CdNpCl6 (cadmium neptunium chloride) (space group #15)
functional: ML-r²SCAN+rVV10 shifted to the HSE06 gap
birefringence Δn at 589 nm: 0.053

SrAgVO4 (space group P21/m)
functional: ML-r²SCAN shifted to the HSE06 gap + SOC
birefringence Δn at 589 nm: 0.093

BaSrBiAlO6 (space group #134)
functional: ML-r²SCAN shifted to the HSE06 gap
birefringence Δn at 589 nm: 0.028

RbCu2PuBr6 (rubidium copper plutonium bromide) (space group #146)
functional: ML-r²SCAN+rVV10 shifted to the HSE06 gap
birefringence Δn at 589 nm: 0.071